Within ML-PBEsol + SOC, Zr3As2Te [P6_3/mmc] is found to have an electrical resistivity at 300 K of 38 μΩ-cm.

Within ML-r²SCAN, MgPd5Pt2 [Pbam] is found to have an electrical resistivity at 300 K of 20 μΩ-cm.

Within ML-r²SCAN, CsPt9AgGeAs2 [Amm2] is found to have an electrical resistivity at 300 K of 36 μΩ-cm.

FeCuGa2 [Fm-3m] was studied in ML-r²SCAN, where its electrical resistivity at 300 K equals 19 μΩ-cm.

LaMg2Al2 [I4/mmm] was studied in ML-GGA-PBEsol, where its electrical resistivity at 300 K equals 20 μΩ-cm.

MnH2Se2 [C2/m] was studied in ML-r²SCAN, where its electrical resistivity at 300 K equals 65 μΩ-cm.

Sc3Sb2N [Immm] was studied in ML-PBEsol + SOC, where its electrical resistivity at 300 K equals 37 μΩ-cm.

TmIrSn [P-62m] was studied in ML-r²SCAN, where its electrical resistivity at 300 K equals 49 μΩ-cm.